# Neural-network predictions for possibly hypothetical materials (not first-principles results)

compound & space group & theory & elastic stiffness constant C44 [GPa] \\
\hline
Zr2AlCoRe2W3 & Amm2 & ML-r2SCAN & 97 \\
SrAgCo & P2_1/c & ML-r2SCAN & 24 \\
AuSiS & C2/m & ML-r²SCAN+rVV10 & 17 \\
La6NTe5 & C2/m & ML-r²SCAN+rVV10 & 45 \\